Predictions of a model fitted to DFT.

At the ML-r²SCAN+rVV10 with HSE06 band edges level, single-layer WSe2/Sc(0001) (remark: this method failed a lab check) shows an electron barrier of 0.7 eV.
According to ML-r²SCAN+rVV10 with HSE06 band edges, single-layer HfS2/Cu(100) (remark: this method failed a lab check) has an electron barrier of 0.3 eV.
According to ML-r²SCAN+rVV10 with HSE06 band edges, single-layer SnO/Cu(100) (remark: this method failed a lab check) has an electron barrier of 1.6 eV.
At the ML-r²SCAN+rVV10 with HSE06 band edges level, monolayer ZrNCl on TiTe2 (remark: this method failed a lab check) shows an electron barrier of 0.4 eV.
According to ML-r²SCAN+rVV10 with HSE06 band edges, monolayer PtS2 on ZrSiTe (remark: this method failed a lab check) has an electron barrier of 0.8 eV.
At the ML-r²SCAN+rVV10 with HSE06 band edges level, single-layer WS2/PtTe2 (remark: this method failed a lab check) shows an electron barrier of 0.6 eV.
According to ML-r²SCAN+rVV10 with HSE06 band edges, monolayer SnO on AuIn2(111) (remark: this method failed a lab check) has an electron barrier of 1.7 eV.
According to ML-r²SCAN+rVV10 with HSE06 band edges, single-layer PtTe2/Pb(110) (remark: this method failed a lab check) has an electron barrier of 0.6 eV.
At the ML-r²SCAN+rVV10 with HSE06 band edges level, single-layer BiOBr/Pb(111) (remark: this method failed a lab check) shows an electron barrier of -0.4 eV.
At the ML-r²SCAN+rVV10 with HSE06 band edges level, single-layer PbI2/NbC(100) (remark: this method failed a lab check) shows an electron barrier of -0.5 eV.
At the ML-r²SCAN+rVV10 with HSE06 band edges level, single-layer PbI2/HfN(100) (remark: this method failed a lab check) shows an electron barrier of 0.5 eV.
At the ML-r²SCAN+rVV10 with HSE06 band edges level, single-layer PbI2/ZrSiSe (remark: this method failed a lab check) shows an electron barrier of 0.7 eV.
At the ML-r²SCAN+rVV10 with HSE06 band edges level, single-layer SnO/Au(110) (remark: this method failed a lab check) shows an electron barrier of 1.6 eV.
At the ML-r²SCAN+rVV10 with HSE06 band edges level, single-layer SnS/AuIn2(111) (remark: this method failed a lab check) shows an electron barrier of 0.8 eV.
According to ML-r²SCAN+rVV10 with HSE06 band edges, single-layer ZrS2/NiSi2(111) (remark: this method failed a lab check) has an electron barrier of 0.4 eV.
According to ML-r²SCAN+rVV10 with HSE06 band edges, single-layer GaS/As(0001) (remark: this method failed a lab check) has an electron barrier of 0.8 eV.
According to ML-r²SCAN+rVV10 with HSE06 band edges, single-layer MoSSe (Se side down)/graphite (remark: this method failed a lab check) has an electron barrier of 0.9 eV.
At the ML-r²SCAN+rVV10 with HSE06 band edges level, single-layer Sb2Te3/Bi(01-12) (remark: this method failed a lab check) shows an electron barrier of -0.2 eV.
According to ML-r²SCAN+rVV10 with HSE06 band edges, single-layer MoSe2/VS2 (remark: this method failed a lab check) has an electron barrier of 1.5 eV.
According to ML-r²SCAN+rVV10 with HSE06 band edges, monolayer MoS2 on Pd(110) (remark: this method failed a lab check) has an electron barrier of 0.9 eV.
According to ML-r²SCAN+rVV10 with HSE06 band edges, single-layer Bi2Se3/CoSi2(110) (remark: this method failed a lab check) has an electron barrier of -0.6 eV.
According to ML-r²SCAN+rVV10 with HSE06 band edges, single-layer MoSSe (Se side down)/Hf(10-10) (remark: this method failed a lab check) has an electron barrier of 0.9 eV.
According to ML-r²SCAN+rVV10 with HSE06 band edges, single-layer Bi2Se3/Td-MoTe2 (remark: this method failed a lab check) has an electron barrier of -0.5 eV.
At the ML-r²SCAN+rVV10 with HSE06 band edges level, monolayer MoSSe (Se side down) on HfN(100) (remark: this method failed a lab check) shows an electron barrier of 0.4 eV.